Task: estimate the ML-DFT-r2SCAN result for AuMn$_{5}$Te$_{8}$ (No. 216).
Answer: rms Fermi velocity 3.58 ×10⁵ m/s

Task: estimate the ML-DFT-r2SCAN result for CaTiO3 (R3c).
Answer: hole mass (in the ab plane) 2.26 m_e

Q: What does ML-DFT-r2SCAN give for La$_{4}$Ru$_{2}$Tl (No. 1)?
A: The density is 7.91 g/cm³.

Task: estimate the ML-DFT-r2SCAN result for Ca$_{22}$La$_{4}$Ga$_{14}$Ag$_{5}$ (No. 82).
Answer: sunlight absorbed by an opaque piece 41.2 %

Task: estimate the ML-DFT-r2SCAN result for CuRuSn (P4/nmm).
Answer: density 9.8 g/cm³

Task: estimate the ML-r2SCAN+SOC result for C$_{26}$H$_{34}$Br$_{4}$Pt$_{2}$ (No. 2).
Answer: r2SCAN gap with the coupling 2.13 eV

Q: What does ML-DFT-r2SCAN give for Hf$_{4}$AlLi$_{3}$ (No. 123)?
A: The mean interband ε2 from 800 to 2500 nm is 35.4.

Q: What does ML-DFT-r2SCAN give for BaZn$_{2}$P$_{2}$ (No. 164)?
A: The electron density of states mass is 0.80 m_e.

Q: What does ML-DFT-r2SCAN give for Sn$_{8}$P$_{4}$Se$_{3}$ (No. 12)?
A: The interband ε2 (1.25 eV) is 27.0.

Task: estimate the ML-r2SCAN+U result for GaRuO$_{4}$ (No. 14).
Answer: zero point energy 73.1 meV/atom

Task: estimate the ML-r2SCAN+rVV10 result for Zn8Se7S (F-43m) (at 300 K).
Answer: lattice thermal conductivity 15.5 W/(m K)

Task: estimate the ML-DFT-r2SCAN result for NiNb3S6 (R-3).
Answer: highest phonon frequency 404 cm-1

Q: What does ML-DFT-r2SCAN give for Hf4C3 (P4122)?
A: The net moment is 0.000 μB per atom.

Task: estimate the ML-r2SCAN+U result for the (001) CsCa$_{2}$Cr$_{2}$F$_{11}$ surface (No. 139).
Answer: tensile surface stress averaged over directions -0.02 N/m

Task: estimate the ML-DFT-r2SCAN result for SrVF$_{7}$ (No. 2).
Answer: gap slope with pressure -19 meV/GPa

Q: What does ML-DFT-r2SCAN give for SrB$_{2}$TeO$_{6}$ (No. 15) (at T = 300 K)?
A: The lattice thermal conductivity (c) is 4.1 W/(m K).